Estimates, from a fitted model

Columns: ML-estimated modulus of compression [GPa]; ML-estimated Young's modulus E [gigapascals]
CuSbIrO | 143 97
PbMgO2 | 72 93
MoSn2O5 | 36.8 60
EuCoO3 | 177 218
ScIr3 | 248 316
NiO2 | 75 136
LuP12Co4 | 157 270
ZnC2Sb2 | 52 82
Pr2Re3B7 | 223 331
Ba2K2Si2O7 | 59 72
NiCs4O2N18H4 | 16.7 21.0
AlLa2Ge9 | 72 95
GdPd3B0.396Hf0.044 | 146 130
Ba0.92Ni4Sn5.89Sb6.11 | 86 114
Cr5Ge3 | 118 170
MoCoZr | 176 157